Rough figures, taken from calculations and perturbed at random

Within approximate r2SCAN, Ru_i(+2) in Sc2O3 (bixbyite) (remark: At the highest saddle the closed shell isn't the lowest electronic state; If the spin changes on the way, to 2 unpaired electrons, the barrier in r2SCAN could be as low as 3.01 eV; If the spin changes on the way, to 2 unpaired electrons, the barrier in HSE06 could be as low as 3.08 eV) is found to have a diffusion barrier (in all three dimensions) of 3.58 eV.

Within approximate HSE06, the Cl_C-Si_C pair in 4H-SiC in P63mc is found to have an energy gain upon Cl_C(-1) + Si_C(0) → Cl_C–Si_C(-1) of -0.05 eV.

Within approximate HSE06, As vacancy in zinc-blende GaAs (remark: v_As can rearrange into a lower defect) is found to have a position of the +3/+1 level above the VBM of 0.61 eV.

Within approximate HSE06, a nearest-neighbor pair of a vacancy on the Hf site and Si substituting for Hf in polar orthorhombic HfO2 (remark: the host may rearrange around Si_Hf–v_Hf(0); v_Hf(0) can rearrange into a lower defect; the host may rearrange around v_Hf(0); v_Hf can rearrange into a lower defect) is found to have a binding energy (positive if they attract) (between neutral defects) of 1.23 eV.

Within approximate HSE06, Au(i)^+1 in HfSiO4 in I41/amd (zircon-type) is found to have a hopping barrier for long-range diffusion (along [0 0 1]) of 0.02 eV.

The Sc_Mg-V_O pair in rock-salt MgO was studied in approximate HSE06 (remark: at or just beyond a band edge in HSE06), where its thermodynamic 0/-1 level above the valence band equals 6.98 eV.

The Al_Si-Si_i pair in silicon was studied in approximate HSE06 (remark: Al_Si–Si_i(+1) has rearranged away from the named sites), where its pair binding energy (Al_Si(-1) + Si_i(+2) → Al_Si–Si_i(+1)) equals 1.63 eV.

The Li_Ga-Zn_Ga complex in β-Ga2O3 was studied in approximate HSE06, where its E(-2/-3) − E_VBM equals 2.21 eV.